Output of a DFT surrogate for possibly hypothetical materials (not first-principles results).

With ML-DFT-r2SCAN, we obtain for Sc3AsSe (P4/nmm) a shear modulus of 53 GPa.
Calculations on Al2WO5 (P21/c) with ML-DFT-r2SCAN yield a shear modulus of 125 GPa.
With ML-DFT-r2SCAN, we obtain for Fe6NiCuGe8 (P4/mmm) a shear modulus of 59 GPa.
With ML-r²SCAN+rVV10, we obtain for Co2NiBi6Te12 (Pm-3) a shear modulus of 25.7 GPa.
Calculations on Ta6C2Ge3 (I4/mmm) with ML-DFT-r2SCAN yield a shear modulus of 100 GPa.
Calculations on Rb3Ag2F6 (C2/c) with ML-DFT-r2SCAN yield a shear modulus of 12.2 GPa.
Calculations on Li2V(CO3)(PO4) (P21) with ML-r²SCAN+U yield a shear modulus of 38.9 GPa.
Calculations on Mn11Ta4O21 (P-3c1) with ML-r²SCAN+U yield a shear modulus of 53 GPa.
Calculations on Na4Er3Sn9As9S3 (Pc) with ML-r²SCAN+rVV10 yield a shear modulus of 28.4 GPa.
With ML-r²SCAN+rVV10, we obtain for Mg3BiAs (Pmmn) a shear modulus of 26.0 GPa.
With ML-DFT-r2SCAN, we obtain for Sc3AsP2 (P-3m1) a shear modulus of 67 GPa.
With ML-DFT-r2SCAN, we obtain for LiSc3AlC4 (P-4) a shear modulus of 87 GPa.
Calculations on AgZnGaSe3 (Cm) with ML-r²SCAN+rVV10 yield a shear modulus of 20.4 GPa.
With ML-DFT-PBEsol, we obtain for AlGaB4O9 (Cc) a shear modulus of 80 GPa.
With ML-r²SCAN+rVV10, we obtain for Hf3Zr27In7 (P-6) a shear modulus of 49 GPa.
Calculations on Ir2TeO6 (P31m) with ML-DFT-r2SCAN yield a shear modulus of 44.7 GPa.